Task: estimate the ML-DFT (r2SCAN) result for YAu2P4 (Fddd).
Answer: B_0 83 GPa

Task: estimate the ML-DFT (LDA) result for orthorhombic TlCrFe₃Hg₃C₄ (Pmn2₁).
Answer: B_0 113 GPa

Task: estimate the ML-DFT (r2SCAN) result for triclinic KNaLuTi₆InO₁₆ (P1̄).
Answer: B_0 86 GPa

Q: What does ML-DFT (r2SCAN) give for Mn4SnC2Sb (P-6m2)?
A: The B_0 is 107 GPa.